Neither calculated nor measured, every value below is a machine-learned model's estimate of what the named method would find. Some random noise has been added.

Q: What is the estimated r2SCAN film-substrate work of separation (including relaxation, with the impurity remaining on the surface where it is more stable) for an overlayer of Ta(110) on Pd2Si(10-11) (Fe2P structure) with Ti at 1 monolayer coverage at the buried interface (remark: not checked against measurements)? A: 3.15 J/m2.
[estimated r2SCAN] The interfacial work of separation (both surfaces relaxed, impurity retained by the one that binds it more strongly) for an interface holding an amount of B equivalent to 1/2 ML between W(110) and V2C(111) (ζ-Fe2N structure) (remark: not checked against measurements) is 4.87 J/m2.
According to estimated r2SCAN+rVV10, the relaxed adhesion energy (work per area to split the interface, minimized over which surface keeps the impurity) for the interface between Sn(100) and MoO2(-101) (tugarinovite structure) containing S at 0.42 monolayer coverage (remark: this method has passed no lab check, and failed one on pairs that react) equals about 0.7 J/m2.
If estimated r2SCAN is used for Ir(001)/RuO2(110) (rutile structure) with 8.9 atoms of C per square nanometre between film and substrate (remark: not checked against measurements), the resulting relaxed work of separation is 2.2 J/m².
The short answer is that the estimated r2SCAN separation energy per unit area (after relaxation, impurity kept on the side that minimizes the energy) for the Li(110)/AlN(11-20) (wurtzite structure) interface with a sheet density of 7.5e14 F atoms per cm² (remark: not checked against measurements) is about 1.71 J/m2.
For a system consisting of In(101) on TaN(110) (rock salt structure) with 4.6 atoms/nm² of Mn between them (remark: not checked against measurements), the estimated r2SCAN relaxed separation work (lower of the values for leaving the impurity on the film or on the substrate) is 2.35 J/m².
The predicted relaxed work of separation (cost per unit area of detaching the film, with the impurity on the more favourable face) for CuAu(101) on TaC(001) (rock salt structure) with 5.0 atoms of Zr per square nanometre trapped beneath the film (remark: this method has passed no lab check, and failed one on pairs that react), using estimated r2SCAN+rVV10, is 2.8 J/m2.
At the estimated r2SCAN+rVV10 level, the relaxed work of separation for Cu(001)/rock salt-type ZrC(110) with 7.0e14 O atoms per square centimetre between film and substrate (remark: this method has passed no lab check, and failed one on pairs that react) is 1.82 J/m².
Estimated r2SCAN | a layer of Cd(0001) on a substrate of M′-fergusonite-type YTaO4(-111) with B at 1/2 monolayer coverage sandwiched between them (remark: not checked against measurements) | relaxed work of separation (impurity left on the energetically preferred surface) | about 0.45 J/m²
Estimated r2SCAN+rVV10 puts the relaxed film-substrate work of separation for Au(001) on Ta2B(101) (CuAl2 structure) with H impurities at 6.1e14 cm⁻² between them (remark: this method has passed no lab check, and failed one on pairs that react) at 2.82 J/m2.
Within estimated r2SCAN+rVV10, the relaxed work of separation for a film of Ti(0001) on Sr-ended orthorhombic perovskite-type SrHfO3(010) with Cl at 4.5 atoms per nm² at the interface (remark: this method failed a lab check: a work of adhesion's change between two substrates) comes to 0.8 J/m2.
For the Ir(001)/Ta3N5(011) (pseudobrookite structure) stack with C at 8.0 atoms per nm² between the layers (remark: this method failed its lab check), estimated r2SCAN+rVV10 gives the relaxed film-substrate work of separation as 1.86 J/m².
With the estimated r2SCAN+rVV10 functional, the work of adhesion (energy per area to part the interface into relaxed surfaces, leaving the impurity where the energy is lower) for the Nb(110)/Nb2O5(111) (B-type pentoxide structure) stack with O at 1.08 monolayer coverage between the layers (remark: this method failed a lab check: a work of adhesion's change between two substrates) works out to 1.2 J/m².
With estimated r2SCAN, the relaxed film-substrate work of separation for the Sb(0001)/tugarinovite-type MoO2(010) stack with 4.7e14 atoms/cm² of F between the layers (remark: not checked against measurements) is about 0.06 J/m2.
The estimated r2SCAN+rVV10 data give the relaxed adhesion energy (work per area to split the interface, minimized over which surface keeps the impurity) for an overlayer of Ce(111) on rock salt-type ZrC(001) with O at a dose of 1.3e15 cm^-2 at the buried interface (remark: this method has passed no lab check, and failed one on pairs that react) as 1.18 J/m2.
For a system consisting of the Cr(110)/rock salt-type TaC(110) junction incorporating F at a dose of 1.1e15 cm^-2 (remark: not checked against measurements), the estimated r2SCAN relaxed separation work (lower of the values for leaving the impurity on the film or on the substrate) is 1.2 J/m².
As for an overlayer of Ti(0001) on CaF2(111) (fluorite structure) with 1.1e15 Mg atoms per square centimetre at the buried interface (remark: this method failed a lab check: a work of adhesion's change between two substrates), the separation energy per unit area (after relaxation, impurity kept on the side that minimizes the energy) with estimated r2SCAN+rVV10 comes out at 0.64 J/m2.
Within estimated r2SCAN, the impurity-modified work of separation for the Ga(010)-on-molybdenum disilicide-type WSi2(101) interface carrying an amount of S equivalent to 0.75 ML (remark: not checked against measurements) comes to 0.7 J/m².
